Estimates, from a fitted model

# ML-estimated melting point T_m [K]; ML-estimated linear thermal expansion coefficient [×10⁻⁶ K⁻¹]; ML-estimated highest phonon frequency [cm-1]
InPt: 1519 10.7 179
Cu2WO5: 1385 7.9 960
Al$_2$MnO$_5$ [Cmcm, no. 63]: 1961 8.0 826
TeI$_4$O: 488 32.3 516
I$_4$Ir: 708 25.7 186
BaZn$_2$SN$_4$: 1299 12.3 1189
dinickel trisulfide: 1119 12.3 400
As$_6$S: 651 18.5 329
Rb3PrF6: 1267 25.0 409
Yb$_2$RuO$_5$: 2063 8.0 717
In2Rh3SeO: 1332 11.7 418
K$_3$Na$_9$PrGd$_3$Br$_{24}$: 844 30.6 207
LaZr2Cl11: 763 23.3 363
Zr$_5$Li$_4$O$_{12}$: 2043 10.9 772
SrBrI: 944 30.4 148
ZrCoGe: 1867 10.3 300
FeO4SiSr [Pnma]: 1656 9.7 978
Rb$_3$GdI$_6$: 881 32.8 143
BrCl$_5$: 189 47.2 485
CdCu2PbS4: 1015 8.3 323
iodine(I) fluoride: 352 42.1 415
RhBr3: 730 22.5 247
Sc$_2$GaErO$_6$: 2155 9.1 705
EuSO3: 1227 12.9 872